Values estimated by a neural network for materials that may not exist.

When RuAg$_{2}$Al$_{3}$Ba$_{2}$O$_{9}$ (space group P1) is calculated with ML-r²SCAN, the gap to the next-higher conduction band is 1.08 eV. When Ni$_{4}$Nb$_{4}$Ge$_{7}$ (space group I4/mmm) is calculated with ML-r²SCAN, the Debye velocity is 3.63 km/s. We ran ML-r²SCAN+rVV10 on BaCaOTe (space group P4/nmm) and found that its cohesive energy per atom with spin-orbit coupling (SOC) is 4.89 eV/atom. When monoclinic tricobalt tetraselenide is calculated with ML-GGA-PBEsol, the E is 152 GPa. When Hg$_{3}$Si (space group Pmmn) is calculated with ML-r²SCAN, the ρλ along the worst axis is 24.2 ×10⁻¹⁶ Ω m². We ran ML-r²SCAN+U and HSE06 on BiCo$_{2}$Na$_{3}$O$_{6}$ (space group C2/m) and found that its ΣI_IR is 5958 km/mol. When TlLiCO$_{3}$ (space group P2$_{1}$/c) is calculated with ML-r²SCAN with spin–orbit coupling, the magnitude of the valence-band spin splitting is 0.00 meV. When cubic TiW(100) [bcc (100)] on fcc Cu(111) is calculated with ML-r²SCAN+rVV10, the ΔΦ (TiW relative to Cu) is -1.10 eV. We ran ML-r²SCAN+rVV10 on BaAg$_{2}$SiSe$_{3}$S (space group Cm) and found that its highest zone-center longitudinal optical phonon frequency is 510 cm-1. When SrZn2O3 (space group Pc) is calculated with ML-r²SCAN, the net spin moment is 0.000 Bohr magnetons per atom. We ran ML-r²SCAN+rVV10 on SrAgAs (space group P63/mmc) and found that its phonon free energy F$_{ph}$(298 K) is -53 meV/atom. When TiCsPo$_{2}$ (space group C2/c) is calculated with ML-r²SCAN+rVV10, the density of states effective mass of holes is 11.0 m_e. When Ge$_{14}$H$_{13}$O$_{5}$N (space group P$\bar{1}$) is calculated with ML-r²SCAN with spin–orbit coupling, the r2SCAN-calculated gap including spin-orbit effects is 2.11 eV. When Ni$_{3}$LaP (space group I4mm) is calculated with ML-r²SCAN, the C$_{abs}$/V of a small sphere in water (400–700 nm) is 18.6 μm²/μm³. When Ca2CuRb (space group P4mm) is calculated with ML-r²SCAN (remark: probably metallic, and in good metals electrons carry most of the heat), the κ$_{L}$,min is 0.328 W m-1 K-1. We ran ML-r²SCAN on Au$_{5}$Pd$_{6}$NiV$_{2}$ (space group R$\bar{3}$) and found that its reflectance (λ = 550 nm) is 63.8 %. When Rh$_{7}$Sr$_{3}$Si$_{2}$ (space group R$\bar{3}$m) is calculated with ML-r²SCAN, the cohesive energy E$_{c}$ is 4.98 eV/atom. When Ba2CaAg3Sn4 (space group Cmmm) is calculated with ML-r²SCAN, the universal anisotropy factor A$_{U}$ is 0.31. When Ga9AgAu8 (space group P4/mmm) is calculated with ML-r²SCAN, the elastic modulus c$_{12}$ is 95 GPa. We ran ML-HSE on Sc6V2GaAg3Te6Se6 (space group P-1) and found that its predicted SOC-corrected minimum direct gap is 1.14 eV. We ran ML-r²SCAN on Ga$_{2}$Fe$_{2}$Ta (space group P4/nmm) and found that its ρλ along the worst axis is 41.4 ×10⁻¹⁶ Ω m². We ran ML-r²SCAN on Ru$_{2}$InO$_{6}$ (space group P$\bar{3}$1m) and found that its net spin moment is 0.001 Bohr magnetons per atom. We ran ML-r²SCAN with spin–orbit coupling on ScCdLiCl$_{6}$ (space group P$\bar{3}$1c) and found that its linear spin-splitting coefficient for holes is 0.0000 eV Å. When RaHfFe$_{2}$O$_{6}$ (space group R$\bar{3}$c) (at 300 K) is calculated with ML-r²SCAN, the % of heat-carrying phonon scattering from 4ph processes is 8.1. We ran ML-r²SCAN on Pd$_{2}$Ca$_{2}$Sr (space group Cmc2$_{1}$) and found that its interband ε$_{2}$ at 3 eV is 6.00. We ran ML-r²SCAN+U and HSE06 on Mn$_{2}$PbO$_{5}$ (space group P$\bar{1}$) and found that its intensity of the strongest IR band is 1330 km/mol. When Sc$_{2}$Ba$_{3}$TeO$_{9}$ (space group P$\bar{3}$m1) is calculated with ML-r²SCAN, the basal-plane hole effective mass is 1.57 m_e. When Rh$_{3}$Cr$_{4}$Al$_{9}$ (space group Pmmm) is calculated with ML-r²SCAN, the daylight transmittance of a 10 nm film is 23.9 %. When NiFeBi$_{2}$O$_{6}$ (space group Pnma) is calculated with ML-r²SCAN+U, the universal anisotropy factor A$_{U}$ is 0.247. When AcHSe (space group P6$_{3}$/mmc) is calculated with ML-r²SCAN, the ionic permittivity is 8.9. When a neutral vanadium vacancy in V$_{5}$B$_{6}$ (space group Cmmm) (V-rich) is calculated with ML-r²SCAN, the Δμ$_{tot}$ is 0.00 Bohr magnetons. When LaNiPtGe2 (space group P4/nmm) is calculated with ML-r²SCAN, the interband ε$_{2}$ at 0.5 eV is 55.